Predictions of a model fitted to DFT for known or invented materials (not first-principles results):

Task: estimate the ML-DFT (r2SCAN) result for Ag2OSc4 (No. 139).
Answer: formation enthalpy -1.0 eV per atom

Task: estimate the ML-HSE06 + spin-orbit coupling result for In0.1875Al0.75Ga0.0625As/GaSb on GaSb(001) (remark: this method failed a lab check).
Answer: conduction band offset (GaSb relative to In0.1875Al0.75Ga0.0625As) 0.1 eV

Task: estimate the ML-r2SCAN+U+rVV10 result for Ba10Ni5O30Ta4 (No. 166).
Answer: formation enthalpy -2.6 eV per atom

Task: estimate the ML-DFT (r2SCAN) result for Ag2BaSn3 (No. 63).
Answer: electrical resistivity at 300 K 50 uOhm cm